Approximate values: calculated results with some random noise added.

The approximate r2SCAN value of the segregation energy (from the interior of Si) for H_i at the Si/Si0.75Ge0.25(001) heterointerface (0.83×10¹⁴ cm⁻²) (remark: the alloy is an ordered stand-in) is about -0.07 eV.
The segregation energy (from the interior of Ge) obtained with approximate r2SCAN for Be_Ge or Be_Si at the Ge/Si(111) interface (1.95×10¹⁴ cm⁻²) is about 0.20 eV.
For an interfacial Zn_Ge or Zn_Si defect in the Si0.5Ge0.5/Si(001) heterostructure (0.84×10¹⁴ cm⁻²) (remark: the alloy is an ordered stand-in), we find the approximate r2SCAN segregation energy (from the interior of Si) to be -0.4 eV.
Entry for P in place of As at the interface of In0.5Al0.5As on In0.5Ga0.5As(001) (0.72×10¹⁴ per cm²): approximate r2SCAN segregation energy (from the interior of In0.5Al0.5As) = about -0.01 eV.
For the segregation energy (from the interior of Al0.25Ga0.75As) of Mg replacing Al or Ga at the interface of Al0.25Ga0.75As grown on GaAs(001) (1.56×10¹⁴ cm⁻²), approximate HSE06 yields about -0.1 eV.
For a system consisting of Bi_Ge or Bi_Si at the Ge/Si(001) interface (1.69×10¹⁴ cm⁻²), the approximate HSE06 segregation energy (from the interior of Si) is 0.0 eV.
As for Cu as an interstitial at the interface of Ge on Si(111) (1.95×10¹⁴ per cm²) (remark: another sort of site lies lower), the segregation energy (from the interior of Ge) with approximate HSE06 comes out at -0.39 eV.
The approximate HSE06 result for the segregation energy (from the interior of Si0.5Ge0.5) of Sn_Ge or Sn_Si at the Si0.5Ge0.5/Ge(001) heterointerface (1.55×10¹⁴ cm⁻²) (remark: the alloy is an ordered stand-in) is -0.10 eV.
For a system consisting of B in place of Al or In at the interface of In0.5Al0.5As on InP(001) (1.43×10¹⁴ per cm²), the approximate r2SCAN segregation energy (from the interior of InP) is about -0.1 eV.
Note that the approximate HSE06 segregation energy (from the interior of Si) for an interfacial Al_Ge or Al_Si defect in the Si0.75Ge0.25/Si(110) heterostructure (1.19×10¹⁴ cm⁻²) (remark: the alloy is an ordered stand-in) is -0.28 eV.
Our approximate HSE06 estimate of the segregation energy (from the interior of GaN) for interstitial Cl at the AlN/GaN(0001) interface (2.85×10¹⁴ cm⁻²) is -0.14 eV.
